Estimated by a model fitted to DFT

{"formula": "C", "sg": "Fd-3m", "case": "Mg on C's site next to interstitial vanadium (V, which isn't a vacancy)", "xc": "ML-HSE06", "binding energy Eb (energy cost of separating the pair) for Fermi energy at the conduction band edge [eV]": 2.11}
{"formula": "HZO", "sg": "Pc, no. 7", "case": "H in an interstitial position complexed with a P atom occupying a Zr lattice site, ordered mixed crystal", "xc": "estimated HSE06", "binding energy Eb (energy cost of separating the pair) for (P(Zr)–H(i))[−1] formed from P(Zr)[0] + H(i)[−1] [eV]": 1.35}